At the ML-DFT-HSE06 level, SnSrCl4 (P4/nmm, no. 129) shows an optical dielectric constant of 3.89.
At the ML model of the study of adsorption in HSE06+D4 (starting from r2SCAN's structures) level, the (401) Mg5BaO6 surface (C2/m, no. 12) shows a ΔE_ads(CO) at the HSE06-D4 level of -0.73 eV.
According to ML-r2SCAN+U, FeGe(BO3)2 (P-1) (remark: without LO-TO splitting) has a highest Γ-point phonon frequency of 1270 1/cm.
At the ML-DFT-r2SCAN level, a neutral silicon vacancy (VSi) in SiB2O5 (P3_121, no. 152) (Si-rich conditions) shows a defect formation energy of 14.01 eV.